A fitted model's guesses for real and hypothetical materials:

* Nb impurity in HCP Co at T = 550 K: ML-r2SCAN free energy of segregation to grain boundaries -0.49 eV
* NaLiS (Pnma), H_i: an ML model of the study of a defect (r²SCAN+rVV10, against HSE06's band edges) (remark: further charges may be stable) defect's formation energy in mid-gap, under the growth that favours it 2.04 eV
* Cs2Ca3Si3O10 (Pm): ML-r2SCAN hole mass 9.0 m_e
* In2AuSn (I-4m2): ML-r2SCAN formation energy -0.04 eV per atom
* a-Si0.62Hf0.26Al0.12O1.073N0.578: ML-r²SCAN+rVV10 (remark: a learned potential made the glass) density 4.65 g/cm³
* YbZnGa2 (Cmcm): ML-r2SCAN predicted band gap 0.00 eV
* Ag2InGaS4 (I-42m): ML-r²SCAN and r²SCAN+rVV10 electronic permittivity 6.43
* bcc Mo, dilute Sn solute: ML-r2SCAN heat of solution from its element 0.58 eV